Estimated by a model fitted to DFT

compound	symmetry	system	theory	result
beta-Ga2O3	C2/m	Mo_Ga-S_O pair	ML-predicted HSE06	defect-pair binding energy for Mo_Ga(+2) + S_O(+4) → Mo_Ga–S_O(+6) -1.97 eV
3C-SiC	-	complex of a Cr atom at an interstitial site and interstitial Ni	ML-estimated HSE06	fixed-charge binding energy for Cr_i(+2) + Ni_i(0) → Cr_i–Ni_i(+2) 0.63 eV
wurtzite ZnO	-	single Ge atom replacing Zn paired with Al substituting for Zn at nearest-neighbour distance	ML-HSE06	binding energy (positive if they attract) (Al_Zn(+1) + Ge_Zn(0) → Al_Zn–Ge_Zn(+1)) -0.02 eV
wurtzite GaN	-	complex of a Si atom occupying a Ga site and an extra, interstitial Cu atom	ML-HSE06	binding energy for Si_Ga(+1) + Cu_i(-1) → Si_Ga–Cu_i(0) 0.83 eV
monoclinic HfO2	-	nearest-neighbor pair of Sr in place of one Hf atom and Si substituting for O	surrogate HSE06	neutral complex dissociation energy 5.22 eV
α-quartz SiO2	P3221, No. 154	interstitial Li atom neighboring an interstitial vanadium atom	ML-predicted HSE06	binding energy (positive if they attract) (Li_i(+1) + vanadium_i(0) → Li_i–vanadium_i(+1)) 0.45 eV
HfZrO4	Pc	substitutional Li on the Hf sublattice paired with W on the Hf site, an ordered alloy	surrogate HSE06	binding energy (positive if they attract) (between neutral defects) 4.63 eV
C	Fd-3m	Li atom at an interstitial site beside Al replacing a C atom	ML-predicted HSE06	binding energy for Al_C(0) + Li_i(+1) → Al_C–Li_i(+1) 1.33 eV